| Formula | Space group | Theory | Intensity reflection coefficient at 450 nm [%] |
|---|---|---|---|
| Sc4Cu2O | I4/mmm | ML-r²SCAN | 43.0 |
| Y2AlCr6Fe6N | Cmcm | ML-r²SCAN | 52.0 |
| Cu₂NdZn₉ | I4₁/amd | ML-r²SCAN | 62.9 |
| GeRuSr | P4/nmm | ML-r²SCAN | 37.9 |
| Al₂Bi₃CaFeGePd | P3m1 | ML-r²SCAN | 54.9 |
| ScHf2TaC4 | P2/m | ML-r²SCAN | 39.1 |
| AgCoS4 | P2/m | ML-r²SCAN | 32.2 |
| Ag₂NbSe₂Te | P2₁/m | ML-r²SCAN+rVV10 | 36.6 |
| Ca3AsS2 | Immm | ML-r²SCAN+rVV10 | 14.9 |
| GeMn₂Rh₃ | Imm2 | ML-r²SCAN | 49.9 |
| B₃Cu₂Fe₁₅ | Immm | ML-r²SCAN | 52.1 |
| Ca₃Ni₇Si₄ | C2/m | ML-r²SCAN | 49.7 |
| BCa₂Ge₂Zn₂ | C2/m | ML-r²SCAN | 49.5 |
| BaSc8As4Se6 | Cmcm | ML-r²SCAN | 33.5 |
| HfIn₄Ni₂Sc | Amm2 | ML-r²SCAN | 48.9 |
| LaSi₆Ti₃Zr | Pm | ML-r²SCAN | 46.9 |
| GaMg₄Zr₅ | P4/mmm | ML-r²SCAN | 54.7 |
| Au₂Ga₃Zn₃ | Cmcm | ML-r²SCAN | 69.9 |
| ordered TiGe₀.₅Si₀.₅ | Amm2 | ML-r²SCAN | 44.5 |
| Ba2AuRhGa6 | R-3m | ML-r²SCAN | 57.3 |
| YCrGa3 | P21/m | ML-r²SCAN | 53.5 |
| AgIrPd₂ | P4/nmm | ML-r²SCAN | 66.5 |
| AuRhSc₂ | P4/mmm | ML-r²SCAN | 28.4 |
| Al₂CNTi₄ | P3̄m1 | ML-r²SCAN | 47.3 |
| Ba₅In₂Sn | I4/mcm | ML-r²SCAN | 43.6 |
| As₂Ca₂CoGe₃Hf | Amm2 | ML-r²SCAN | 45.8 |
| Fe₃IrMg₂ | P6₃/mmc | ML-r²SCAN | 52.4 |
| Ca9Zr3VZn2Cr6 | Imm2 | ML-r²SCAN | 51.0 |
| Fe₅MgPd₂ | I4/mmm | ML-r²SCAN | 54.1 |
| Sr2Ir2Ge | C2/c | ML-r²SCAN | 44.6 |
| Sc3Zr2TiN6 | C2/m | ML-r²SCAN | 10.7 |
| AlCu₂Ga₂ | P4/nmm | ML-r²SCAN | 68.3 |